To the reader: each result here is what a machine-learned model estimates the named functional would give, not a calculation or measurement. Some random noise has been added.

[surrogate HSE] The binding energy of the complex for neutral pair from neutral constituents (energy released on pairing) for Sb on O's site next to interstitial Cu in rhombohedral LaAlO3 (R-3c) is 3.4 eV.
The surrogate HSE pair binding energy (neutral defects, positive = bound) for interstitial Ag complexed with C substituting for In (Ag_i–C_In) in CuAu-I ordered InGaAs2 (P-4m2, an ordered alloy) is 0.5 eV.
Density functional theory with surrogate HSE puts the binding energy of the complex (neutral defects, positive means attraction) for S_i–Mo_In in ZB InP at 1.2 eV.
Surrogate HSE | the Niᵢ–Cᵢ pair in cassiterite (tin dioxide) | complex binding energy (positive means attraction) for neutral pair from neutral constituents | 2.18 eV
Our surrogate HSE estimate of the pair binding energy (neutral pair from neutral constituents, > 0 is attractive) for a defect pair of Ba on the Ga site and In on the Ga site in zinc-blende gallium monoarsenide (#216) is about 0.2 eV.
System: the Hf_Ga–Mo_i center in gallium antimonide-I; functional: surrogate HSE; binding energy (positive if they attract) (between neutral defects): 1.0 eV.
Entry for the sodium-molybdenum pair (Naᵢ–Mo_Hf) in ferroelectric orthorhombic hafnium(IV) oxide: surrogate HSE binding energy (positive if they attract) (between neutral defects) = 4.4 eV.
With the surrogate HSE functional, the binding energy (positive if they attract) (between neutral defects) for Mo replacing Hf paired with Bi replacing Hf in ferroelectric orthorhombic HfO2 works out to 5.1 eV.
Estimated pairing energy (energy released on pairing) for neutral pair from neutral constituents for the H–Sc complex (H$_{Te}$–Sc$_{i}$) in zinc-blende ZnTe (surrogate HSE): about 1.37 eV.
